Estimates, from a fitted model

# ML-estimated ionization energy [eV]; ML-estimated Young's modulus [GPa]; ML-estimated fundamental gap [eV]
Sb$_2$Te$_5$: 4.75 36.4 0.48
Rb5I5Cl4: 6.22 13.5 2.5
Na$_3$TmInCl$_9$ (sodium thulium indium chloride): 8.24 20.6 4.8
CsK5InAsP2: 2.18 23.4 1.0
Ge$_3$In$_4$Se$_3$: 5.16 51 0.71
chalcopyrite MgP$_2$Sn: 5.73 74 1.9
NaTm$_3$O$_5$ (sodium thulium oxide): 5.88 161 5.6
Li$_6$DyZn$_3$Br$_{15}$ (lithium dysprosium zinc bromide): 7.58 25.7 4.9
NaGdCl$_4$ (sodium gadolinium chloride): 8.02 29.0 5.8
CH$_5$N$_2$SnCl$_3$: 6.83 14.9 3.4
F$_2$KO$_6$P$_2$: 8.53 25.0 6.6
Ce2S5: 5.37 84 1.9
ZrTl$_2$Sn$_2$S$_5$ (zirconium thallium tin sulfide): 4.76 50.0 1.2
S$_2$H$_8$C$_2$I$_3$O$_4$F (P2$_1$/c, monoclinic): 6.80 12.4 3.8
Sn3As4 (Fd-3m): 5.21 74 0.58
KCrCl4: 7.05 22.7 2.4
I$_4$Se: 6.08 13.9 1.2
CH$_6$NSnO$_{2.82}$S$_{0.18}$: 6.29 23.8 3.5
La$_2$CuSe$_4$ (lanthanum copper selenide): 5.38 77 1.4
Li$_{0.06}$Zn$_{0.94}$Ge$_{1.2}$Ga$_{0.8}$N$_3$: 6.47 251 3.1
BaMg3ZrN4: 3.55 165 2.6
ordered Al$_{0.2}$In$_{0.6}$Ga$_{0.2}$As: 5.38 82 1.0
BaCaFS: 4.13 74 2.9
Ba2.9Nd1.1Bi3: 3.33 46.7 0.13
CeZn$_{0.4}$Cd$_{0.4}$P$_2$ (cerium zinc cadmium phosphide): 4.44 97 0.69
K4Zn6SnSe9: 5.39 38.7 2.3
manganese tribromide: 6.93 22.1 1.8
K$_3$RbSb$_2$Sn: 2.45 19.2 0.9
H$_6$Se$_6$: 5.97 14.1 2.6
BaAgRhTeF4: 5.52 51 2.0
CsLi$_2$P (cesium lithium phosphide): 2.54 33.5 1.7
BaGaGeNSr (P2$_1$/m, monoclinic): 2.83 72 0.67